Machine-learning estimates, not calculations

{"formula": "hexagonal Co(0001)/Fe4N(111)", "xc": "ML-estimated r2SCAN+rVV10", "interface separation energy [J/m^2]": 5.13}
{"formula": "V3B2(110)/KDyS2(10-14)", "xc": "ML-estimated r2SCAN+rVV10", "remark": "this method failed a lab check: work of separation", "interface separation energy [J/m^2]": 1.98}